Q: What does ML-r2SCAN meta-GGA give for a single gallium impurity atom in titanium (No. 229)?
A: The dissolution energy from the elemental solute is -1.21 eV.

Task: estimate the ML-r2SCAN meta-GGA result for a single lanthanum impurity atom in body-centered cubic tungsten.
Answer: dissolution energy from the elemental solute 4.82 eV

Q: What does ML-r2SCAN meta-GGA give for a single aluminum impurity atom in bcc molybdenum?
A: The dissolution energy from the elemental solute is -0.65 eV.

Q: What does ML-r2SCAN meta-GGA give for a single tin impurity atom in bcc niobium metal?
A: The dissolution energy from the elemental solute is -0.80 eV.

Q: What does ML-r2SCAN meta-GGA give for a single aluminum impurity atom in hafnium (No. 194)?
A: The dissolution energy from the elemental solute is -0.63 eV.

Q: What does ML-r2SCAN meta-GGA give for a single silicon impurity atom in simple hexagonal germanium?
A: The dissolution energy from the elemental solute is 0.40 eV.

Q: What does ML-r2SCAN meta-GGA give for a single tungsten impurity atom in yttrium (No. 225)?
A: The dissolution energy from the elemental solute is 1.86 eV.

Q: What does ML-r2SCAN meta-GGA give for a single zinc impurity atom in rhodium metal (No. 225)?
A: The dissolution energy from the elemental solute is -0.59 eV.

Task: estimate the ML-r2SCAN meta-GGA result for a single hafnium impurity atom in face-centered cubic platinum.
Answer: dissolution energy from the elemental solute -4.50 eV

Q: What does ML-r2SCAN meta-GGA give for a dilute Zn solute in In (Fm-3m)?
A: The dissolution energy from the elemental solute is 0.40 eV.

Task: estimate the ML-r2SCAN meta-GGA result for a single silver impurity atom in tin (No. 227).
Answer: dissolution energy from the elemental solute 0.95 eV

Task: estimate the ML-r2SCAN meta-GGA result for a single manganese impurity atom in bcc tantalum metal.
Answer: dissolution energy from the elemental solute 0.27 eV

Task: estimate the ML-r2SCAN meta-GGA result for a single iridium impurity atom in lanthanum (No. 194).
Answer: dissolution energy from the elemental solute -0.82 eV